Surrogate-model predictions

Compound, Space group, Case, Method, Result
wurtzite AlN, P63mc, Cl_N-S_N complex, ML-estimated HSE06, fixed-charge binding energy for Cl_N(0) + S_N(0) → Cl_N–S_N(0) 0.24 eV
4H-SiC, -, Hf replacing a C atom next to substitutional Si on the C sublattice, surrogate HSE06, binding energy (positive if they attract) (between neutral defects) 0.07 eV